Estimates from a network trained on simulations for real and hypothetical materials.

[ML-HSEsol] HgAl2Te4 (I-4): static dielectric constant = 11.3
[ML-r2SCAN+U] trigonal ReCrBaO6 (P312): mean electron effective mass = 2.65 electron masses
[ML-r2SCAN+rVV10] monoclinic ScTbLi2Te4(001) surface (Cm): surface energy = 0.45 J/m²
[ML-r2SCAN+rVV10] Tl(0001) on NbSi2(0001) (C40 structure) (remark: this method failed a lab check): work of separation = 1.46 J/m²